# Output of a DFT surrogate for real and hypothetical materials (not first-principles results)

Q: What does ML-r2SCAN+rVV10 shifted to the HSE06 gap give for Cs2LiAlAs2 (space group Ibam)?
A: The birefringence at 589 nm is 0.199.

Task: estimate the ML-r2SCAN+rVV10 shifted to the HSE06 gap result for RbFrOsCl6 (space group P312).
Answer: birefringence at 589 nm 0.069

Q: What does ML-r2SCAN+rVV10 shifted to the HSE06 gap give for Na2HfSnSe4 (space group P2/m)?
A: The birefringence at 589 nm is 0.92.

Task: estimate the ML-r2SCAN+rVV10 shifted to the HSE06 gap result for Cs5BiO (space group Immm).
Answer: birefringence at 589 nm 0.38

Task: estimate the ML-r2SCAN+rVV10 shifted to the HSE06 gap result for RbCdZnCl5 (space group C2/c).
Answer: birefringence at 589 nm 0.0235

Q: What does ML-r2SCAN shifted to the HSE06 gap give for Sr6ScGa(BO3)6 (space group R-3)?
A: The birefringence at 589 nm is 0.0146.

Task: estimate the ML-r2SCAN shifted to the HSE06 gap result for CaAl2P2 (space group P3221).
Answer: birefringence at 589 nm 0.167

Q: What does ML-r2SCAN shifted to the HSE06 gap give for BaOs(VO4)2 (space group C2/m)?
A: The birefringence at 589 nm is 0.43.

Q: What does ML-r2SCAN shifted to the HSE06 gap give for Cs2K6Rb2H5Br5 (space group P-1)?
A: The birefringence at 589 nm is 0.0068.

Q: What does ML-r2SCAN shifted to the HSE06 gap give for LaAsS4 (space group I41/acd)?
A: The birefringence at 589 nm is 0.059.

Task: estimate the ML-r2SCAN+rVV10 shifted to the HSE06 gap result for BaCaMg2Bi2Se6 (space group P21/m).
Answer: birefringence at 589 nm 0.56

Task: estimate the ML-r2SCAN+rVV10 shifted to the HSE06 gap result for B16H20N2 (space group P21/c).
Answer: birefringence at 589 nm 0.091

Q: What does ML-r2SCAN shifted to the HSE06 gap give for Tl2CdF8 (space group C2/m)?
A: The birefringence at 589 nm is 0.055.

Task: estimate the ML-r2SCAN+rVV10 shifted to the HSE06 gap result for K2Ag2PaSe4 (space group C2/m).
Answer: birefringence at 589 nm 0.210

Q: What does ML-r2SCAN+rVV10 shifted to the HSE06 gap give for Sr3InAs3 (space group Pnma)?
A: The birefringence at 589 nm is 0.193.

Task: estimate the ML-r2SCAN+U shifted to the HSE06 gap result for PbCo(SO4)2 (space group C2/m).
Answer: birefringence at 589 nm 0.027

Q: What does ML-r2SCAN+U+rVV10 shifted to the HSE06 gap give for NH4Ge(HPO3)2 (space group Cmc21)?
A: The birefringence at 589 nm is 0.0251.

Q: What does ML-r2SCAN shifted to the HSE06 gap give for RbLa(SO4)2 (space group P2)?
A: The birefringence at 589 nm is 0.029.

Q: What does ML-r2SCAN shifted to the HSE06 gap give for GeSe (space group P42/mnm)?
A: The birefringence at 589 nm is 1.21.

Q: What does ML-r2SCAN shifted to the HSE06 gap give for H13C8N5O3 (space group Cm)?
A: The birefringence at 589 nm is 0.31.

Q: What does ML-r2SCAN+rVV10 shifted to the HSE06 gap give for MoOBr4 (space group I4)?
A: The birefringence at 589 nm is 0.99.

Task: estimate the ML-r2SCAN+rVV10 shifted to the HSE06 gap result for C3H7NS (space group P1).
Answer: birefringence at 589 nm 0.234

Q: What does ML-r2SCAN shifted to the HSE06 gap give for Rb2GeO3 (space group Pnma)?
A: The birefringence at 589 nm is 0.036.

Task: estimate the ML-r2SCAN+U shifted to the HSE06 gap result for Bi5AlTi3O15 (space group P-1).
Answer: birefringence at 589 nm 0.062